Estimated by a model fitted to DFT

{"compound": "monoclinic gallium(III) oxide", "system": "(Be_Ga + Mn_i) complex", "method": "ML-estimated HSE06", "binding energy for Be_Ga′ + Mn_i•• → (Be_Ga–Mn_i)• (> 0 is attractive) [eV]": 1.64}
{"compound": "sinoite (disilicon dinitride oxide)", "system": "(Te_O + V_N) complex", "method": "estimated HSE06", "binding energy for Te_O• + V_N• → (Te_O–V_N)•• (> 0 is attractive) [eV]": 0.79}